crystal	space group	case	functional	surface energy [J/m²]
Pd5HfMg4	No. 123	(101)-oriented surface	ML-GGA-PBEsol	1.47
CrZr7C16O48	No. 2	(-111)-oriented surface	ML-r²SCAN	0.57